Estimates, from a fitted model

Columns: ML-estimated shear modulus [GPa]; ML-estimated average volume per atom [Å³]; ML-estimated room-temperature thermal conductivity [W/(m K)]
CaP2, 33.0, 20.9, 2.90
YSr2Rb3O7, 26.3, 18.71, 1.37
CrTa0.95I0.05O4, 108, 10.98, 4.37
Ti2TaNaTe6, 16.3, 27.5, 0.67
Y0.75Er0.25B5.9, 84, 9.83, 36.7
Ta3BiO9, 78, 12.79, 1.84
Cs0.75BaLi0.25F3, 20.0, 19.74, 1.05
AgGe2H5C4, 9.2, 12.66, 2.07
Ag2Rb2GeO4 (C2/c, #15), 12.5, 19.26, 0.91
WIrMo2O8 (P42/mnm, #136), 94, 11.24, 6.6
Pt4Ga3Y3, 44.5, 18.96, 14.8
BRu3W3, 138, 13.23, 10.5
Zn0.997Cd0.003SiAs2, 45.0, 21.4, 12.1
RbCl0.1F0.9, 11.8, 24.5, 1.40
KYbO2, 49.0, 15.27, 4.29
Zn0.74Fe0.18Mg0.0768Sr0.0032Al1.99O4 (Fd-3m, #227), 104, 9.52, 7.6
Ba5Tm6As4O24, 53, 14.66, 1.80
P63/mmc Ti6PtSiC4, 123, 11.98, 17.0
CaFe2O7Pr2, 74, 12.46, 3.77
AlAs0.92N0.08, 43.8, 21.5, 14.1
CoV, 71, 12.21, 37.2
Al2Y2SrO7, 109, 11.27, 3.96
LuN2, 104, 11.23, 14.4
Tb0.245Mg2Sn0.5Ge0.245Bi0.01, 36.5, 23.6, 7.0
diiron trisulfide (Fe2S3), 37.9, 15.86, 5.1
Ce0.65La0.35O1.9, 74, 14.21, 6.6
Br6HoTb, 9.3, 34.0, 0.77
Pt11DyAs, 65, 16.07, 13.6
Gd0.3Tm0.7Zn, 36.4, 22.2, 15.5
Al3Ni2B4C, 101, 9.52, 22.1
In0.8Co6.32W0.8448Nb0.0352, 81, 12.29, 14.0
Ni2.925Ca0.081Mg0.069Al1.9Si2.25Ge0.75O12, 103, 9.46, 5.00